# ML estimates for possibly hypothetical materials

formula, space group, method, smallest principal Drude plasma energy ħω_p [eV]
Mg2Pd5CrB2, "P4/mbm, #127", ML-DFT-r2SCAN, 2.37
BaSrCu7P5, "C2/m, #12", ML-DFT-r2SCAN, 2.13
Sc6Pd2Ga, "Immm, #71", ML-DFT-r2SCAN, 1.31
PtBi2 (platinum dibismuthide), "I4/mmm, #139", ML-DFT-r2SCAN, 5.40